Approximate values: calculated results with some random noise added.

Note on tetragonal BiOBr(001)/cubic ZnSe(100): valence offset (film less substrate) with approximate r2SCAN+rVV10 with HSE06 band edges is -2.51 eV.
In the approximate r2SCAN+rVV10 with HSE06 band edges description of trigonal Hf2N2S(0001)/α-GaGeTe(0001), the valence offset (film less substrate) is about -0.70 eV.
Question: For tetragonal ThOS(001)/palmierite-type Ba3P2O8(0001), what is the valence offset (film less substrate) in approximate r2SCAN+rVV10 with HSE06 band edges? Answer: about -1.0 eV.
Note that the approximate r2SCAN+rVV10 with HSE06 band edges valence offset (film less substrate) for half-Heusler LiAlGe(110)/trigonal SrMg2Bi2(0001) is about 0.0 eV.
The valence offset (film less substrate) obtained with approximate r2SCAN+rVV10 with HSE06 band edges for Cmcm InPO4(011) on Pbcn Rh2O3(100) is about -1.74 eV.
For cubic KBr(100)/zircon-type ZrSiO4(110), the valence offset (film less substrate) expected from approximate r2SCAN+rVV10 with HSE06 band edges is 1.34 eV.
For rhombohedral RbTmO2(10-14)/ε-GaSe(0001) (remark: 4f levels left out), we find the approximate r2SCAN+rVV10 with HSE06 band edges valence offset (film less substrate) to be 0.04 eV.
The approximate r2SCAN+rVV10 with HSE06 band edges valence offset (film less substrate) for P3121 BeF2(10-11) on Pm-3m CsCl(110) is -5.3 eV.
Evaluating the valence offset (film less substrate) for orthorhombic Ba2PdF6(100)/cubic PbS(100) with approximate r2SCAN+rVV10 with HSE06 band edges gives -2.50 eV.
Approximate r2SCAN+rVV10 with HSE06 band edges puts the valence offset (film less substrate) for cubic Cu3TaSe4(110)/cubic CdTe(110) at about 0.06 eV.
Property: valence offset (film less substrate); system: I-4 ZnAl2Te4(100) on F-43m ZnSe(110); approximate r2SCAN+rVV10 with HSE06 band edges value: -0.61 eV.
Result for anti-bixbyite Mg3P2(100)/tetragonal BaTiO3(100), approximate r2SCAN+rVV10 with HSE06 band edges level, valence offset (film less substrate): 2.81 eV.
In the approximate r2SCAN+rVV10 with HSE06 band edges description of cubic ZnS(110)/foordite SnNb2O6(100), the valence offset (film less substrate) is 0.94 eV.
What does approximate r2SCAN+rVV10 with HSE06 band edges give for the valence offset (film less substrate) of tetragonal Cu2WS4(001)/trigonal CaSb2O6(10-12)? about 2.01 eV.
The approximate r2SCAN+rVV10 with HSE06 band edges result for the valence offset (film less substrate) of trigonal Ag2BaS2(0001)/orthorhombic ThSe2(001) is -0.8 eV.
This section concerns hexagonal MoS2(0001)/monoclinic Nb2O5(100), whose valence offset (film less substrate) in approximate r2SCAN+rVV10 with HSE06 band edges is 3.0 eV.
The entry for cubic SrZrO3(100)/tetragonal Ag2BaGeS4(001) records the approximate r2SCAN+rVV10 with HSE06 band edges valence offset (film less substrate) as about -2.87 eV.
